{"formula": "Am31SbO48", "sg": "R3", "case": "(02-21)-oriented surface", "xc": "ML-r2SCAN", "surface formation energy [J/m²]": 0.96}
{"formula": "C7H6Cl3Ta", "sg": "P-1", "xc": "ML-r2SCAN+rVV10", "conduction-band effective mass [m₀]": 8.2}
{"formula": "TlNpCl4", "sg": "P-1", "xc": "ML-r2SCAN+rVV10", "E_f [eV/atom]": -2.06}
{"formula": "GeAs glass (atomic ratio Ge:As = 65:35)", "xc": "ML-r2SCAN+rVV10", "remark": "a learned potential made the glass", "dens. [g/cm3]": 5.18}
{"formula": "Ta(110)/SrCO3(101)", "xc": "ML-r2SCAN+rVV10 with HSE06 band edges", "remark": "this method failed a lab check", "n-type Schottky barrier height [eV]": 1.83}
{"formula": "film of a-Hf0.6Mg0.4O1.6 on GaAs", "xc": "ML-r2SCAN with hybrid band edges", "remark": "a learned potential made the glass; this method failed a lab check", "conduction band discontinuity (barrier for electrons) [eV]": 2.17}
{"formula": "Ga/InAs(100) interface", "xc": "ML-r2SCAN", "γ_int [J/m²]": 0.45}
{"formula": "PtGaPd", "sg": "F-43m", "case": "(100)-oriented surface", "xc": "ML-RPBE", "ΔE_O (RPBE) [eV]": 1.28}
{"formula": "V2Co2GaSb", "sg": "I-42d", "xc": "ML-r2SCAN", "remark": "without LO-TO splitting", "highest Γ-point phonon frequency [cm-1]": 314}
{"formula": "V3Mo2B6", "sg": "Cmmm", "case": "(010)-oriented surface", "xc": "ML-r2SCAN", "surface formation energy [J/m²]": 3.35}
{"formula": "Dy2Ir12V7", "sg": "P-3", "xc": "ML-r2SCAN", "E_f [eV/atom]": -0.64}
{"formula": "ScY3Ti4O14", "sg": "C2/c", "xc": "ML-HSE06", "estimated bandgap energy [eV]": 4.46}
{"formula": "ScNi2Ga/AlAs(110) interface", "xc": "ML-r2SCAN", "γ_int [J/m²]": 0.25}
{"formula": "Nb", "sg": "Im-3m", "case": "dilute Bi solute", "xc": "ML-r2SCAN", "dissolution energy from the elemental solute [eV]": -0.11}
{"formula": "Si–La–Zr–O glass (18.5 at.% Si, 13.9 at.% La, 3.2 at.% Zr and 64.3 at.% O)", "xc": "ML-r2SCAN+rVV10", "remark": "a learned potential made the glass", "dens. [g/cm3]": 4.42}
{"formula": "Sn deposited on a-HfSiO4", "xc": "ML-r2SCAN", "remark": "a learned potential made the glass; this method failed a lab check", "metal gate effective work function [eV]": 4.39}